Approximate values from a learned model for possibly hypothetical materials (not simulated directly).

SrRhIO6 (space group P-31c) was studied in ML-r2SCAN meta-GGA, where its hole mass (along c) equals 13.9 m_e.
hexagonal selenium monoxide (space group P63mc, #186) was studied in ML-r2SCAN+U, where its hole mass (along c) equals 1.20 m_e.
Within ML-r2SCAN+U, rhombohedral KU2(PS4)3 (space group R-3c, #167) is found to have a hole mass (along c) of 11.3 m_e.
Cs2FeWS4 (space group Fddd) was studied in ML-r2SCAN+rVV10, where its hole mass (along c) equals 11.9 m_e.
Within ML-r2SCAN meta-GGA, orthorhombic Sn2OBrF (space group Cmme, #67) is found to have a hole mass (along c) of 0.90 m_e.
monoclinic C4H2Ag2O4 (space group P21/c, #14) was studied in ML-r2SCAN+rVV10, where its hole mass (along c) equals 1.96 m_e.
Within ML-r2SCAN+rVV10, trigonal Hf3PbN2Cl8 (space group P3, #143) is found to have a hole mass (along c) of 2.69 m_e.
CdMnLi2Cl6 (space group R-3) was studied in ML-r2SCAN+U+rVV10, where its hole mass (along c) equals 3.7 m_e.
monoclinic Li2Ba2US5 (space group C2/m, #12) was studied in ML-r2SCAN meta-GGA, where its hole mass (along c) equals 4.3 m_e.
monoclinic Mg10Mn3FeBr28 (space group C2, #5) was studied in ML-r2SCAN+U+rVV10, where its hole mass (along c) equals 6.1 m_e.
trigonal CdGa2H2F6 (space group P-3m1, #164) was studied in ML-r2SCAN+rVV10, where its hole mass (along c) equals 6.3 m_e.
Within ML-r2SCAN+rVV10, trigonal BaAlSiH (space group P3m1, #156) is found to have a hole mass (along c) of 1.31 m_e.
Within ML-r2SCAN+U+rVV10, monoclinic K2SrCdCl6 (space group P21/c, #14) is found to have a hole mass (along c) of 7.7 m_e.
Within ML-r2SCAN+rVV10, Si24H32CuN8O4S2 (space group P-1) is found to have a hole mass (along c) of 5.1 m_e.
Within ML-r2SCAN+rVV10, tetragonal FeBi2Se4 (space group I-42m, #121) is found to have a hole mass (along c) of 4.8 m_e.
ZnAl4As4Se (space group R3m) was studied in ML-r2SCAN meta-GGA, where its hole mass (along c) equals 2.41 m_e.